Surrogate-model predictions (not first-principles results):

When the amorphous SiO2/HfO2 interface modified by an oxide layer of 50 at.% Ho and 50 at.% Lu on a cation basis is calculated with ML-r2SCAN (remark: a learned potential made the glass; this method failed a lab check; the HfO2 is largely crystalline), the threshold voltage shift is -0.287 V. When amorphous SiO2/HfO2 with an oxide layer of 75% Gd and 25% Ti is calculated with ML-r2SCAN (remark: a learned potential made the glass; this method failed a lab check; the HfO2 is largely crystalline), the threshold voltage shift is -0.322 V.